InAlAs2(001) contacted by TaV2 by ML-r2SCAN with HSE06 band edges (remark: this method failed a lab check) -> n-type Schottky barrier 0.63 eV